Q: What does ML-r2SCAN meta-GGA give for Sr2Ca3Ti6CuO18 (P21/c)?
A: The VB1–VB2 splitting in the spin channel of the VBM is 0.051 eV.

Q: What does ML-HSE06 hybrid DFT give for Ba2Tm(BO3)2Br (P21/m)?
A: The n$_{max}$ − n$_{min}$ is 0.053.

Q: What does ML-r2SCAN+U give for monoclinic RuNiLi$_{4}$O$_{6}$ (C2, #5)?
A: The elastic constant C$_{12}$ is 74 GPa.

Task: estimate the ML-HSE06 hybrid DFT result for rhombohedral SrB$_{2}$Se$_{4}$ (R-3, #148).
Answer: predicted smallest direct gap 3.29 eV

Task: estimate the ML-r2SCAN meta-GGA result for YPt5Sb (P4/mmm).
Answer: hyperbolic bandwidth 0.000 eV

Task: estimate the ML-r2SCAN meta-GGA result for SrCaTi2S6 (Pmc21).
Answer: largest longitudinal piezoelectric stress constant 2.46 C m⁻²

Task: estimate the ML-r2SCAN+U result for rhombohedral Fe$_{4}$V$_{2}$Zr$_{6}$Ge$_{3}$F$_{54}$ (R-3, #148).
Answer: elastic constant C$_{13}$ 21 GPa

Task: estimate the ML-r2SCAN with HSE06 band edges result for a Eu-for-B substitution ($\mathrm{Eu_{B}}$) in monoclinic Ca$_{6}$B$_{2}$Ga$_{4}$O$_{15}$ (C2, #5) (under the most favorable growth conditions for the defect) (remark: further charges may be stable).
Answer: formation energy at the VBM for charge state +1 0.07 eV